According to ML-r2SCAN+rVV10, P4/mmm TaRu(110) with an I4₁/amd Sn(100) overlayer has a V_CPD of -0.60 eV.
According to ML-r²SCAN, tetragonal Ca₃Zn₃Si₆As₄P₈ [I-4] has a r2SCAN-calculated gap in the absence of spin-orbit effects of 1.18 eV.
According to ML-r²SCAN, Y3Hf2Ti10Zn3Fe6 [Amm2] has an imaginary part of the dielectric function at 633 nm of 22.0.
At the ML-r²SCAN level, glassy AuBC (atomic ratio Au:B:C = 45:24:31) (remark: a learned potential made the glass) shows an average bond distance of 2.452 Å.
At the ML-r2SCAN+rVV10 level, triclinic SrV₂O₂F₈ [P-1] shows a largest phonon frequency in the Brillouin zone of 1119 cm⁻¹.
At the ML-r²SCAN level, triclinic HfZrGa₄Pd₁₆ [P-1] shows an optical reflectivity R at 633 nm of 55.9 %.
According to ML-r²SCAN, hexagonal ScPdZn [P-62c] has a ρλ product along the least favorable axis of 22.0 ×10⁻¹⁶ Ω m².
At the ML-r2SCAN with HSE06's shift level, amorphous In38Ga27Zn17Cu18 oxide (remark: a learned potential made the glass; this method failed a lab check) shows a n(633 nm) of 2.068.